crystal  space group  system  theory  result
(001) ZnGeO2 surface  P2_12_12_1, orthorhombic  from the bulk band edges  ML-HSE06  ionization potential 6.03 eV
Ba2SnS4O5  P-3, trigonal  -  ML-r2SCAN and r2SCAN+rVV10  static k value 12.1
K7O3F  Cmcm  -  ML-HSE06  estimated band-gap energy 2.69 eV
MgAl4Ga3Cu4Ir4  P-3, trigonal  -  ML-r2SCAN  estimated band-gap energy 0.00 eV